{"formula": "intermetallic Sr4CaAu5", "sg": "P4/mmm, no. 123", "case": "(113) surface plane", "xc": "ML-DFT-r2SCAN", "work function φ [eV]": 2.65}
{"formula": "SiBrCl", "sg": "Cmcm, no. 63", "case": "(001) surface plane, from the bulk band edges", "xc": "ML-r2SCAN+rVV10", "ionization potential [eV]": 5.79}
{"formula": "amorphous aluminum zirconium oxynitride (Al0.61Zr0.39O0.778N0.611)", "xc": "ML-r2SCAN with HSE06's shift", "remark": "a learned potential made the glass; this method failed a lab check", "predicted optical gap E_opt from Tauc extrapolation [eV]": 3.65}
{"formula": "Sr3NiSn7Ge2 (strontium nickel tin germanide)", "sg": "Imma, no. 74", "xc": "ML-DFT-r2SCAN", "E_f [eV per atom]": -0.36}
{"formula": "Ge(001) covered by ScAs", "xc": "ML-r2SCAN with HSE06 band edges", "remark": "this method failed a lab check", "n-SBH [eV]": 0.34}
{"formula": "Cs3AlPb2O7 (cesium aluminum lead oxide)", "sg": "C2/c, no. 15", "case": "(31-1) surface plane, from the bulk band edges", "xc": "ML-DFT-HSE06", "ionization potential [eV]": 5.76}
{"formula": "Pb3TiO6", "sg": "Cmc21", "xc": "ML-DFT-HSE06", "optical permittivity ε_opt": 5.40}
{"formula": "SiO2/HfO2 (amorphous, oxide dipole layer with Rb/Mg = 75/25)", "xc": "ML-DFT-r2SCAN", "remark": "a learned potential made the glass; this method failed a lab check; the HfO2 is largely crystalline", "ΔVth [V]": -1.785}
{"formula": "amorphous Al0.67Si0.29Ta0.04O1.69", "xc": "ML-r2SCAN with HSE06's shift", "remark": "a learned potential made the glass; this method failed a lab check", "predicted optical gap E_opt from Tauc extrapolation [eV]": 5.80}
{"formula": "CsIn17S26 (cesium indium sulfide)", "sg": "P21/m, no. 11", "xc": "ML-DFT-r2SCAN", "mean κ_lat at 300 K with no phonon–isotope scattering (r2SCAN phonon BTE) [W m⁻¹ K⁻¹]": 0.77}
{"formula": "amorphous In0.66Hf0.15La0.11Ti0.08O1.62", "xc": "ML-r2SCAN with HSE06's shift", "remark": "a learned potential made the glass; this method failed a lab check", "predicted optical gap E_opt from Tauc extrapolation [eV]": 3.16}
{"formula": "4H-SiC channel with a Ge0.9Ga0.1O1.95 dielectric", "xc": "ML-r2SCAN with hybrid band edges", "remark": "a learned potential made the glass; this method failed a lab check", "conduction band discontinuity (Ge0.9Ga0.1O1.95 relative to 4H-SiC) [eV]": -0.05}
{"formula": "YZnSi (yttrium zinc silicide)", "sg": "Pmn21, no. 31", "xc": "ML-DFT-PBEsol", "room-temperature resistivity [uOhm cm]": 32.3}
{"formula": "Na6Ni3Te2Se3S", "sg": "Cm, no. 8", "xc": "ML-DFT-r2SCAN", "mh* [mₑ]": 1.49}
{"formula": "Tl3InCuSnS6", "sg": "P21, no. 4", "xc": "ML-r2SCAN+rVV10", "CBM effective mass [mₑ]": 1.24}
{"formula": "Fd-3m ZnCr2O4(100) on Cmc21 WP2(021)", "xc": "ML-r2SCAN+rVV10", "remark": "this method failed a lab check", "work of separation [J m-2]": 1.85}